Estimates from a network trained on simulations for known or invented materials (not simulated directly):

formula & space group & method & result \\
\hline
AlCu7Si2 & I4/mmm, tetragonal & ML-r2SCAN & Drude plasma frequency 7.14 eV \\
W3Pd12Ga4Mn & C2/c, monoclinic & ML-r2SCAN & ħω_p (r²SCAN) 2.62 eV \\
Ti3Tl2Se6 & C2/m, monoclinic & ML-r2SCAN & Drude plasma frequency 1.84 eV \\
Nb4CuP8 & P6_3/mmc, hexagonal & ML-r2SCAN & Drude plasma frequency 2.58 eV \\
LaTe3 & Cmcm & ML-r²SCAN, from the Fermi surface & average plasma frequency ωp 5.74 eV \\
AlGa2Cu & P3, trigonal & ML-r2SCAN & Drude plasma frequency 5.92 eV \\
Ga2RuMg & Fm-3m, cubic & ML-r2SCAN & Drude plasma frequency 6.45 eV \\
Ni6OsZn & Fm-3m & ML-r2SCAN & Drude plasma frequency 4.09 eV \\